ML-DFT-HSE06 predicts that the (0001) surface of SrAl<sub>2</sub>Te<sub>2</sub>S<sub>2</sub> (R-3m, rhombohedral) (from the bulk band edges) has an ionization energy of 6.1 eV. ML-r²SCAN+U predicts that the (110) surface of Cs<sub>2</sub>Ni(TeO<sub>4</sub>)<sub>2</sub>·6H<sub>2</sub>O (P2<sub>1</sub>/c, monoclinic) (from the bulk band edges) has an ionization energy of 6.1 eV.